We used a machine-learned model to estimate what the named method would give for every value below; these are not calculations or measurements. Some random noise has been added.

For the defect binding energy (pair and separate parts all uncharged, positive means bound) of ZnSe (F-43m) with Mn at an interstitial site sitting right next to the Mn_i defect, estimated HSE06 yields 2.3 eV.
If you need the binding energy for the Se monovacancy in the first coordination shell of substitutional Cu on the Zn site in zinc-blende ZnSe (remark: all defects neutral), estimated HSE06 gives 2.73 eV.
The estimated HSE06 pair binding energy (neutral charge states, negative if unbound) for the nearest-neighbour pair of Al substituting for B and P substituting for N in BN (P63/mmc) is 1.1 eV.
Evaluating the binding energy (separated minus paired, all defects neutral) for Na at an interstitial site with one Hf atom in an interstitial position as its nearest neighbour in bixbyite In2O3 with estimated HSE06 gives -0.5 eV.
In estimated HSE06, the binding energy associated with the V_Zr defect with the Sr-on-Zr substitution as its nearest neighbour in Hf0.5Zr0.5O2 in hafnia's polar orthorhombic form, with Hf and Zr in alternate (001) planes (remark: all defects neutral) is -0.6 eV.
